Within ML-DFT-r2SCAN, a-ZnGaSnOx (Zn:Ga:Sn = 47:28:25) (remark: a learned potential made the glass) is found to have an εs of 13.5.
tetragonal Cu₂HgGeS₄ (103)/monoclinic SnNb₂O₆ (100) was studied in ML-r²SCAN+rVV10 (remark: this method failed a lab check), where its work of separation (WoS) equals 0.51 J m-2.
Within ML-r²SCAN+rVV10, a-ZnSiSnOx (Zn:Si:Sn = 38:35:27) (remark: a learned potential made the glass) is found to have a formation energy relative to the pure elements of -2.16 eV per atom.
SbSi₇Bi₁₀ (P1, #1) was studied in ML-DFT-r2SCAN, where its formation energy from the elements equals 0.16 eV per atom.
CuCo(PO₄)₂ (P2₁/m, #11) was studied in ML-r²SCAN+U (remark: without LO-TO splitting), where its highest Γ-point phonon frequency equals 1153 1/cm.
Within ML-DFT-r2SCAN, a film of ScPd₂Ga on Si (110), with segregated Hf is found to have an interface energy E_int of 0.20 J m-2.
Within ML-r²SCAN+U, V_O⁰ in La₂FeTaO₆ (P4/mmm, #123) (O-rich chemical potentials) is found to have a formation enthalpy of 5.78 eV.
Ag₂MnRhS₄ (I-4, #82) was studied in ML-DFT-r2SCAN, where its formation energy from the elements equals -0.42 eV per atom.
Within ML-DFT-r2SCAN, NbV3C2As2 (P3m1) is found to have a predicted energy gap of 0.00 eV.
Ga₃Se₄ (P-43m, #215) was studied in ML-r²SCAN+rVV10, where its shear modulus equals 13.2 GPa.
Within ML-r²SCAN+rVV10, a-TiNbTaOx (Ti:Nb:Ta = 69:25:6) (remark: a learned potential made the glass) is found to have a formation energy relative to the pure elements of -3.16 eV per atom.
Mg₂ZnInMo₆ (P4/mmm, #123) was studied in ML-DFT-r2SCAN, where its formation energy from the elements equals 0.12 eV per atom.